Estimates, from a fitted model

For each compound: ML-estimated band gap [electron volts]; ML-estimated low-frequency dielectric constant
Cl$_6$HfRb$_2$ is 5.3 7.3
HgPd2Br4 is 1.9 9.9
N$_2$H$_8$Pd$_{0.8}$Pt$_{0.2}$Cl$_4$ is 2.3 4.75
CeOSe is 1.6 18.4
Cd$_3$Te$_4$Tl$_2$ is 1.3 22.1
Al0.93Ga0.07Sb0.44As0.56 is 1.6 11.4
In1.94Bi0.06O3 [R-3c] is 3.4 14.6
In$_2$Na$_6$SeTe$_5$ is 2.0 10.6
Cs$_{0.04}$Rb$_{2.96}$N is 1.0 9.0
Al10Cd3S18 is 3.9 8.6
Co2Te3IO9 is 3.1 10.5
Zn0.98Bi0.02O is 3.2 9.0
Cl$_9$GaLiRb$_5$ is 5.9 5.9
Co$_3$K$_2$La$_8$S$_{22}$Sb$_4$ is 1.2 20.8
AlCsTe$_2$ is 2.8 7.6
Cu$_2$O$_4$Ru is 0.56 14.5